Surrogate-model predictions

Task: estimate the surrogate r2SCAN result for As atom at an interstitial site, q = +3 in SiC in P63mc (4H).
Answer: migration enthalpy 2.46 eV